Surrogate-model predictions (not calculations):

crystal	symmetry	theory	electronic density of states at the Fermi level N(EF) [per eV per atom]
Sc3Si2	No. 127	ML-DFT (PBEsol)	1.0
Mg2La3Si2	No. 160	ML-DFT (r2SCAN)	0.51